At the ML-r2SCAN+rVV10 with HSE06 band edges level, a Ni(001) coating on LiTaO3(10−10) (lithium niobate structure) shows an electron barrier of 1.5 eV.

At the ML-r2SCAN+rVV10 with HSE06 band edges level, Zr(0001) on ZrSiO4(100) (zircon structure) shows an electron barrier of 1.6 eV.

At the ML-r2SCAN+rVV10 with HSE06 band edges level, Sb(0001) on YVO4(110) (zircon structure) shows an electron barrier of 0.4 eV.

At the ML-r2SCAN+rVV10 with HSE06 band edges level, a Cu(111) coating on YF3(001) (β-YF3 structure) shows an electron barrier of 4.5 eV.

At the ML-r2SCAN+rVV10 with HSE06 band edges level, a Ni(111) coating on CaF2(111) (fluorite structure) shows an electron barrier of 3.8 eV.

According to ML-r2SCAN+rVV10 with HSE06 band edges, a Ta(110) coating on Ti-terminated PbTiO3(100) (tetragonal perovskite structure) has an electron barrier of 0.3 eV.

According to ML-r2SCAN+rVV10 with HSE06 band edges, a Cd(0001) coating on ZnGa2O4(001) (spinel structure) has an electron barrier of 0.7 eV.

At the ML-r2SCAN+rVV10 with HSE06 band edges level, a Pt3Sn(111) coating on MgWO4(−111) (wolframite structure) shows an electron barrier of 1.1 eV.

At the ML-r2SCAN+rVV10 with HSE06 band edges level, a Co(0001) coating on HfGeO4(112) (scheelite structure) shows an electron barrier of 2.8 eV.

At the ML-r2SCAN+rVV10 with HSE06 band edges level, a Pb(001) coating on LaInO3(001) (orthorhombic perovskite structure) shows an electron barrier of 1.5 eV.

At the ML-r2SCAN+rVV10 with HSE06 band edges level, a CuAu(101) coating on Sr-terminated SrSnO3(010) (orthorhombic perovskite structure) shows an electron barrier of 1.0 eV.

According to ML-r2SCAN+rVV10 with HSE06 band edges, a Tl(0001) coating on BaSO4(001) (baryte structure) has an electron barrier of 3.6 eV.

According to ML-r2SCAN+rVV10 with HSE06 band edges, Ir(111) on MoO3(100) (molybdite structure) has an electron barrier of 0.4 eV.

At the ML-r2SCAN+rVV10 with HSE06 band edges level, a CoAl(110) coating on ZrO2(111) (baddeleyite structure) shows an electron barrier of 1.3 eV.

At the ML-r2SCAN+rVV10 with HSE06 band edges level, Ta(110) on Na2O(110) (antifluorite structure) shows an electron barrier of -0.1 eV.

According to ML-r2SCAN+rVV10 with HSE06 band edges, a Sb(0001) coating on Sr-terminated SrHfO3(101) (orthorhombic perovskite structure) has an electron barrier of 3.8 eV.

According to ML-r2SCAN+rVV10 with HSE06 band edges, a Cd(0001) coating on La2SiO5(100) (X1 oxyorthosilicate structure) has an electron barrier of 2.5 eV.

According to ML-r2SCAN+rVV10 with HSE06 band edges, a CuZn(110) coating on MgSiN2(100) (β-NaFeO2 structure) has an electron barrier of 3.3 eV.

According to ML-r2SCAN+rVV10 with HSE06 band edges, a Sc(0001) coating on Al2O3(100) (β-gallia structure) has an electron barrier of 1.5 eV.

According to ML-r2SCAN+rVV10 with HSE06 band edges, Cu(111) on Sr-ended SrHfO3(010) (orthorhombic perovskite structure) has an electron barrier of 2.7 eV.

At the ML-r2SCAN+rVV10 with HSE06 band edges level, La(111) on ZrO2-ended BaZrO3(001) (cubic perovskite structure) shows an electron barrier of 0.3 eV.

At the ML-r2SCAN+rVV10 with HSE06 band edges level, a Zn(0001) coating on Bi2O3(−101) (bismite structure) shows an electron barrier of 1.3 eV.

At the ML-r2SCAN+rVV10 with HSE06 band edges level, an Al3Sc(111) coating on K-terminated KMgF3(001) (cubic perovskite structure) shows an electron barrier of 3.7 eV.

According to ML-r2SCAN+rVV10 with HSE06 band edges, a Cr(110) coating on Sn-terminated SrSnO3(010) (orthorhombic perovskite structure) has an electron barrier of 0.2 eV.